The numbers that follow are not calculations or measurements: all are machine-learned estimates of what the specified method would give. Some random noise has been added.

At the ML-r²SCAN level, the bulk-to-interface transfer energy (dopant energy at the best interface site minus that in the semiconductor) for a single magnesium atom replacing Si located at the Si (001)/Sc boundary (remark: an idealized interface) is about -3.1 eV.
The ML-HSE prediction for the binding energy (positive if they attract) (between neutral defects) of the Zrᵢ–Naᵢ pair in hafnon (HfSiO₄) is -0.08 eV.
Note on the selenium-on-Si substitution at the interface of SiGe (110) with an overlayer of Ni3B (remark: an idealized interface): best-site segregation energy (interface minus semiconductor interior) with ML-r²SCAN is about -2.1 eV.
What does ML-HSE give for the defect-defect binding energy of the As_Se substitutional defect adjacent to nitrogen on the Se sublattice in single-layer WSe2 (remark: all defects neutral)? 1.0 eV.
Density functional theory with ML-r²SCAN puts the segregation energy (negative when the best interface site is more stable than a site inside the semiconductor) for an interface between TiAl and SiGe (110) containing a single tantalum interstitial (remark: an idealized interface) at about -2.0 eV.
For interstitial sodium next to phosphorus on the zirconium site (Na_i–P_Zr) in zircon (ZrSiO4), the ML-HSE association energy for neutral pair from neutral constituents (energy released on pairing) is about 3.0 eV.
Q: What is the ML-r2SCAN+rVV10 film-substrate work of separation (including relaxation, with the impurity remaining on the surface where it is more stable) for the Pd (111)-on-ZnO (10-10) (wurtzite type) interface carrying sulfur at a dose of 7.0e14 cm^-2 (remark: this method failed a lab check: a work of adhesion's change between two substrates)? A: 0.63 J/m^2.
With the ML-r²SCAN functional, the segregation energy (energy change on moving the dopant from inside the semiconductor to its most stable interface site) for magnesium at a site normally held by Si at the interface that Si (001) forms with a-Al0.6Si0.4O1.7 (remark: an idealized interface; a learned potential made the glass) works out to -2.3 eV.
